A fitted model's guesses for real and hypothetical materials:

We ran ML-r²SCAN + SOC on ScSiO<sub>3</sub> in No. 12 and found that its valence spin splitting is 0.00 meV.
When Ge<sub>24</sub>H<sub>48</sub>N<sub>2</sub>Ag<sub>2</sub> in No. 2 is calculated with ML-r²SCAN + SOC, the valence spin splitting is 0.00 meV.
We ran ML-r²SCAN + SOC on Ag<sub>2</sub>BeIrI<sub>6</sub> in No. 1 and found that its valence spin splitting is 38.62 meV.
We ran ML-r²SCAN + SOC on Na<sub>7</sub>VAs<sub>4</sub> in No. 137 and found that its valence spin splitting is 0.00 meV.
We ran ML-r²SCAN + SOC on C<sub>21</sub>H<sub>13</sub>SrNO<sub>4</sub> in No. 2 and found that its valence spin splitting is 0.00 meV.
We ran ML-r²SCAN + SOC on Ba8As5Cl in I-4 and found that its valence spin splitting is 0.27 meV.
When Ca<sub>3</sub>(AsO<sub>4</sub>)Br<sub>3</sub> in No. 160 is calculated with ML-r²SCAN + SOC, the valence spin splitting is 0.37 meV.
When Ra<sub>2</sub>NiF<sub>6</sub> in No. 139 is calculated with ML-r²SCAN + SOC, the valence spin splitting is 0.00 meV.
When SrNb<sub>2</sub>Rh<sub>3</sub>S<sub>7</sub>N<sub>3</sub> in No. 2 is calculated with ML-r²SCAN + SOC, the valence spin splitting is 0.00 meV.
When C<sub>14</sub>H<sub>15</sub>N<sub>3</sub>O<sub>4</sub>Ho in No. 2 is calculated with ML-r²SCAN + SOC, the valence spin splitting is 0.00 meV.
We ran ML-r²SCAN + SOC on SrLaAuS<sub>3</sub> in No. 63 and found that its valence spin splitting is 0.00 meV.
We ran ML-r²SCAN + SOC on NaSr<sub>2</sub>IO<sub>6</sub> in No. 14 and found that its valence spin splitting is 0.00 meV.